At the ML-r2SCAN+rVV10 level, Bi<sub>2</sub>Cr<sub>5</sub>O<sub>18</sub> (C2) shows a hole mass of 8 m_0.

At the ML-r2SCAN+U level, Sb2PW9N3O42 (R-3m) shows a hole mass of 4 m_0.

At the ML-r2SCAN level, CaAl<sub>3</sub>SiCON<sub>3</sub> (R3m) shows a hole mass of 1.3 m_0.

According to ML-r2SCAN+rVV10, Lu(NO3)(OH)2 (P21) has a hole mass of 11 m_0.

According to ML-r2SCAN+rVV10, TiVSe<sub>2</sub>I<sub>2</sub> (R3) has a hole mass of 4 m_0.

At the ML-r2SCAN+rVV10 level, KLiAg2I4 (I222) shows a hole mass of 0.6 m_0.

According to ML-r2SCAN, BaMgAsH (P3m1) has a hole mass of 0.9 m_0.

At the ML-r2SCAN+rVV10 level, Gd(SeH)<sub>2</sub>Cl (P2<sub>1</sub>3) shows a hole mass of 1.4 m_0.

At the ML-r2SCAN level, Ca<sub>7</sub>Pd<sub>3</sub>O<sub>12</sub> (C2) shows a hole mass of 8 m_0.

According to ML-r2SCAN, TlAg<sub>3</sub>Se<sub>2</sub> (C2/m) has a hole mass of 0.6 m_0.

At the ML-r2SCAN level, GaSi<sub>3</sub>C<sub>3</sub>N (Amm2) shows a hole mass of 0.7 m_0.

At the ML-HSE06 + SOC level, Rb2UTe3 (#12) shows a hole mass of 7 m_0.